A fitted model's guesses for possibly hypothetical materials

tetragonal Zn2OS (I-42d), Li replacing Zn
functional: ML-DD-RSH-CAM
remark: further charges may be stable
(−/0) acceptor level above the valence band: 1.0 eV